# Learned estimates of DFT results (not calculations)

crystal, functional, Gibbs energy of GB segregation [eV]
palladium containing dissolved tungsten at 450 kelvin, ML-DFT (r2SCAN), -0.17
ruthenium containing dissolved tin at 800 kelvin, ML-DFT (r2SCAN), -0.69
silver containing dissolved lead at 750 kelvin, ML-DFT (r2SCAN), -0.28
Ta in Ni at 700 K, ML-DFT (r2SCAN), -0.51
tantalum containing dissolved calcium at 600 kelvin, ML-DFT (r2SCAN), -1.18
silver containing dissolved hydrogen at 600 kelvin, ML-DFT (r2SCAN), 0.00
molybdenum containing dissolved bromine at 500 kelvin, ML-DFT (r2SCAN), -1.78
W in Pd at 550 K, ML-DFT (r2SCAN), -0.16
ruthenium containing dissolved strontium at 500 kelvin, ML-DFT (r2SCAN), -1.68
H in Ru at 700 K, ML-DFT (r2SCAN), -0.49
iridium containing dissolved thallium at 650 kelvin, ML-DFT (r2SCAN), -1.13
Rh in Ru at 450 K, ML-DFT (r2SCAN), -0.19
titanium containing dissolved fluorine at 700 kelvin, ML-DFT (r2SCAN), -0.16
platinum containing dissolved yttrium at 450 kelvin, ML-DFT (r2SCAN), -0.76
Sb in Cu at 450 K, ML-DFT (r2SCAN), -0.75
aluminum containing dissolved tellurium at 800 kelvin, ML-DFT (r2SCAN), -1.07
Ca in Cu at 850 K, ML-DFT (r2SCAN), -1.33
aluminum containing dissolved selenium at 550 kelvin, ML-DFT (r2SCAN), -0.91
Ti in Pt at 800 K, ML-DFT (r2SCAN), 0.03
Li-doped hcp-Co at 600 K, ML-DFT (r2SCAN), -0.20
Ga in Cu at 900 K, ML-DFT (r2SCAN), -0.22
aluminum containing dissolved lanthanum at 650 kelvin, ML-DFT (r2SCAN), -1.80
aluminum containing dissolved iridium at 750 kelvin, ML-DFT (r2SCAN), -0.62
platinum containing dissolved iodine at 500 kelvin, ML-DFT (r2SCAN), -1.06